None of the values below was calculated or measured; each is a machine-learned estimate of what the named method would yield. Some random noise has been added.

For a vacancy with one N and three Zn on neighbouring lattice sites in Si-I, the ML-estimated HSE total binding energy (neutral cluster relative to all its separate neutral parts, positive if bound) is about 7.21 eV.
According to ML-estimated HSE, the binding energy (energy released when two neutral defects form a neutral pair) for silicon substituting for W paired with the gold adatom at nearest-neighbour distance in ML WSe2 equals about 1.43 eV.
Evaluating the segregation energy (dopant energy at the best interface site minus that inside the semiconductor) for the magnesium-on-Ge substitution at an interface site in the TaGe2 (CrSi2 type)/Ge(111) stack (remark: an idealized interface) with ML-estimated r²SCAN gives -2.1 eV.
The ML-estimated HSE functional places the interstitial trapping energy for the defect in germanium made by adding interstitial fluorine to a dopant-vacancy complex of composition AlV (remark: all defects neutral) at 2.32 eV.
For an interstitial sodium atom trapped by a cluster of two N substituted next to a vacancy in diamond cubic elemental silicon, ML-estimated HSE gives the interstitial binding energy (relative to the existing neutral cluster and a distant neutral interstitial, positive if bound) as about 3.54 eV.
We consider germanium on a host lattice site at the junction of Cd (hcp) and Si(111) (remark: an idealized interface), for which the ML-estimated r²SCAN dopant segregation energy (positive if the dopant prefers the semiconductor interior to every interface site) is -0.1 eV.
With the ML-estimated HSE functional, the binding energy of the complex (positive means attraction) for neutral defects for vanadium incorporated on the Al sublattice next to a Cu interstitial in rhombohedral perovskite LaAlO3 works out to 0.4 eV.
ML-estimated HSE | a vacancy decorated with three Ga and one Al on adjacent substitutional sites in diamond-cubic germanium (remark: all defects neutral) | total vacancy-dopant binding energy | about 1.9 eV
Our ML-estimated r²SCAN estimate of the segregation energy (minimum dopant energy over interface sites minus its energy within the semiconductor) for a single selenium atom replacing Ge at the boundary between Ge(110) and a film of Li (remark: an idealized interface) is -2.81 eV.
The ML-estimated r2SCAN+rVV10 value of the work of separation (relaxed separated slabs minus the joined interface, per unit area, with the impurity on its preferred side) for Ca(001) on β-gallia-structured Ga2O3(100) with a sheet density of 9.1e14 boron atoms per cm² trapped beneath the film (remark: this method failed a lab check: a work of adhesion's change between two substrates) is about 1.37 J/m^2.
The predicted relaxed separation energy per unit area for a layer of Al3Sc(111) on a substrate of HfSi(210) with silicon at a dose of 6.6e14 cm^-2 sandwiched between them (remark: not checked against measurements), using ML-estimated r²SCAN, is 2.1 J/m^2.
ML-estimated r²SCAN predicts the energy of segregation (dopant at the optimal interface site minus dopant in the semiconductor) for the Sb_Si substitutional defect located at the Si3Ge(001)/a-Ga2O3 boundary (remark: an idealized interface; a learned potential made the glass) to be -0.2 eV.
In ML-estimated HSE, the binding energy (positive if they attract) (between neutral defects) associated with the Cr-B pair (Cr_Ge–B_Ge) in zinc-blende SiGe (ordered alloy structure) is -0.2 eV.
Here the relaxed adhesion energy (work per area to split the interface, minimized over which surface keeps the impurity) for the Cu(001)/Ta3N5(110) interface after the addition of 1.3e15 sulfur atoms per square centimetre (remark: this method failed its lab check) is given by ML-estimated r2SCAN+rVV10 as 0.39 J/m^2.
Method: ML-estimated HSE; property: binding energy (positive if they attract) (between neutral defects); structure: interstitial tungsten next to interstitial lithium (Wᵢ–Liᵢ) in zinc blende SiGe (F-43m, No. 216, ordered alloy structure); value: 0.74 eV.
